1. Co1 Te1 Ti3 (Amm2, No. 38): ML-DFT (r2SCAN) Young's modulus 145 GPa
2. CoGaO2(OH)2 (Pm): ML-r2SCAN+rVV10 Young's modulus 190 GPa